Surrogate-model predictions

ML-predicted r²SCAN+rVV10 run on P-3m1 Ta2C(01-11) on Fm-3m Pd(110) finished: work of separation = 4.42 J/m²
ML-predicted r²SCAN+rVV10 run on TiSe(10-10) [P63/mmc]/Na4OI2(001) [I4/mmm] interface (remark: this method failed a lab check: work of separation) finished: work of separation = 0.18 J/m²
ML-predicted r²SCAN+rVV10 run on BN(0001) (layered boron nitride structure)–Rh(001) interface (remark: this method failed its lab check) finished: work of separation = 0.69 J/m²
ML-predicted r²SCAN+rVV10 run on LiYF4(101) (scheelite structure)–Ba(110) interface (remark: this method failed a lab check: a work of adhesion's change between two substrates) finished: work of separation = 0.52 J/m²
ML-predicted r²SCAN+rVV10 run on RuAl(100) [Pm-3m]/RuTe2(100) [Pa-3] interface (remark: this method failed a lab check: work of separation) finished: work of separation = 3.08 J/m²
ML-predicted r²SCAN+rVV10 run on Fd-3m LiGa(111) on P-3c1 Mg4Nb2O9(0001) (remark: this method failed a lab check: work of separation) finished: work of separation = 1.42 J/m²
ML-predicted r²SCAN+rVV10 run on TaGe2(10-10) [P6222]/Co2MnSi(110) [Fm-3m] interface finished: work of separation = 3.27 J/m²
ML-predicted r²SCAN+rVV10 run on NiSi2(111) (fluorite structure)–Sr(111) interface (remark: this method has passed no lab check, and failed one on pairs that react) finished: work of separation = 2.03 J/m²
ML-predicted r²SCAN+rVV10 run on BaMg2Bi2(0001) [P-3m1]/AgLaOS(102) [P4/nmm] interface finished: work of separation = 1.07 J/m²
ML-predicted r²SCAN+rVV10 run on LaPb3(110) [Pm-3m]/Ni3Ge(110) [Pm-3m] interface finished: work of separation = 3.05 J/m²
ML-predicted r²SCAN+rVV10 run on Cmcm LaRh(001) on Fm-3m LiI(100) (remark: this method failed a lab check: work of separation) finished: work of separation = 0.63 J/m²
ML-predicted r²SCAN+rVV10 run on Pt2Si(101) [I4/mmm]/NiAl(110) [Pm-3m] interface finished: work of separation = 2.8 J/m²
ML-predicted r²SCAN+rVV10 run on Pd3Sn(100) [Pm-3m]/LaRh(111) [Cmcm] interface finished: work of separation = 3.07 J/m²
ML-predicted r²SCAN+rVV10 run on CoGa(110) [Pm-3m]/NbPd3(112) [I4/mmm] interface finished: work of separation = 3.94 J/m²
ML-predicted r²SCAN+rVV10 run on CaF2(110) [Fm-3m]/SrMnO3(110) [Pm-3m] interface finished: work of separation = 0.98 J/m²
ML-predicted r²SCAN+rVV10 run on V(100) [Im-3m]/AgAlTe2(110) [I-42d] interface (remark: this method failed a lab check: work of separation) finished: work of separation = 2.17 J/m²